Learned estimates of DFT results for possibly hypothetical materials

Calculations on Ba4AgI3O14 [I-4, no. 82] with ML-DFT (r2SCAN) yield an εs of 13.9.
With ML-r2SCAN+U and HSE06, we obtain for Cu2MnO4 [I41/amd, no. 141] an εs of 11.0.
With ML-r2SCAN and r2SCAN+rVV10, we obtain for CsYBeTe3 [Cmcm, no. 63] an εs of 11.0.
With ML-DFT (r2SCAN), we obtain for KPO2ClH [R-3] an εs of 4.78.
With ML-PBEsol+U, we obtain for Ca6VO8 [I4/mmm, no. 139] an εs of 19.3.
Calculations on SrLa6V4O20 [P-1, no. 2] with ML-DFT (r2SCAN) yield an εs of 17.3.
With ML-DFT (r2SCAN), we obtain for Ag2BeSiTe4 [I-42m, no. 121] an εs of 11.0.
With ML-r2SCAN and HSE06, we obtain for Pb2OClF [Cmme] an εs of 23.2.
With ML-r2SCAN and r2SCAN+rVV10, we obtain for K3Na2Tl13S2Cl14 [P-1, no. 2] an εs of 16.3.
Calculations on Li3Bi [Fm-3m, no. 225] with ML-DFT (r2SCAN) yield an εs of 25.6.
Calculations on Li5NbAl2Bi2O11 [P212121, no. 19] with ML-DFT (r2SCAN) yield an εs of 16.3.
With ML-hybrid DFT (HSE06), we obtain for Ba3In3Ge2TaO14 [P321, no. 150] an εs of 13.5.
With ML-r2SCAN and r2SCAN+rVV10, we obtain for Li2CeAs2 [P-3, no. 147] an εs of 22.0.
With ML-r2SCAN and HSE06, we obtain for MnMo4Se8 [F-43m] an εs of 12.1.
Calculations on AgBi2OF7 [P-1] with ML-r2SCAN and HSE06 yield an εs of 15.9.
With ML-r2SCAN+U and PBEsol+U, we obtain for TiSn2IrO8 [Cmmm, no. 65] an εs of 24.7.